{"compound": "MgTa2N3", "space_group": "P6_3/mcm", "system": "H interstitial defect (H_i)", "method": "an ML model of the study of a defect (r2SCAN, against HSE06's band edges)", "remark": "further charges may be stable", "defect formation energy at mid-gap under the most favorable growth conditions [eV]": 2.82}
{"compound": "C4H6O3", "space_group": "P2_1/c", "system": "O monovacancy (V_O), in the growth that favours it most", "method": "ML-r2SCAN+rVV10 with HSE06 band edges", "remark": "further charges may be stable", "E_form (E_F at midgap) [eV]": 1.22}
{"compound": "ordered MgSnAs1.5P0.5", "space_group": "C2", "system": "As monovacancy (V_As), in the growth that favours it most", "method": "ML-r2SCAN+rVV10 with HSE06 band edges", "remark": "further charges may be stable", "E_form (E_F at midgap) [eV]": 1.93}
{"compound": "Ba2LuH3O2", "space_group": "Cccm", "system": "Ba antisite on the Lu site (Ba_Lu), in the growth that favours it most", "method": "ML-r2SCAN with HSE06 band edges", "remark": "further charges may be stable", "E_form (E_F at midgap) [eV]": 1.96}
{"compound": "MgB7", "space_group": "Imma", "system": "interstitial Cl", "method": "an ML model of the study of a defect (r2SCAN, against HSE06's band edges)", "remark": "further charges may be stable", "defect formation energy at mid-gap under the most favorable growth conditions [eV]": 4.90}
{"compound": "BaTi5Hg3SO13", "space_group": "R-3", "system": "Hg monovacancy (V_Hg), in the growth that favours it most", "method": "ML-r2SCAN with HSE06 band edges", "remark": "further charges may be stable", "E_form (E_F at midgap) [eV]": 0.74}
{"compound": "Y7Cu16CoO32", "space_group": "C2", "system": "Sn atom occupying a Cu lattice site (Sn_Cu), in the growth that favours it most", "method": "ML-r2SCAN with HSE06 band edges", "remark": "further charges may be stable", "E_form (E_F at midgap) [eV]": 0.29}
{"compound": "Au2(SeO3)2(SeO4)", "space_group": "Cmc2_1", "system": "Al atom occupying a Se lattice site (Al_Se)", "method": "an ML model of the study of a defect (r2SCAN+rVV10, against HSE06's band edges)", "remark": "further charges may be stable", "defect formation energy at mid-gap under the most favorable growth conditions [eV]": 2.38}
{"compound": "ordered Si0.125Ge0.875O2", "space_group": "Ibca", "system": "P atom occupying a Ge lattice site (P_Ge), in the growth that favours it most", "method": "ML-r2SCAN with HSE06 band edges", "remark": "further charges may be stable", "E_form (E_F at midgap) [eV]": 0.07}
{"compound": "Sc2GeTe4", "space_group": "C2/m", "system": "In on Ge's site", "method": "an ML model of the study of a defect (r2SCAN+rVV10, against HSE06's band edges)", "remark": "further charges may be stable", "defect formation energy at mid-gap under the most favorable growth conditions [eV]": 0.33}
{"compound": "SnGeS3", "space_group": "P2_1/c", "system": "N atom occupying a Ge lattice site (N_Ge), in the growth that favours it most", "method": "ML-r2SCAN+rVV10 with HSE06 band edges", "remark": "further charges may be stable", "E_form (E_F at midgap) [eV]": 2.86}
{"compound": "CsBiS2", "space_group": "R-3m", "system": "F atom occupying a S lattice site (F_S), in the growth that favours it most", "method": "ML-r2SCAN+rVV10 with HSE06 band edges", "remark": "further charges may be stable", "E_form (E_F at midgap) [eV]": 0.12}